SrF₂(111) (Fm3̄m)/NaHoS₂(0001) (R3̄m) stack by ML-r²SCAN+rVV10 with HSE06 band edges (remark: 4f levels left out) → valence offset (film less substrate) -4.8 eV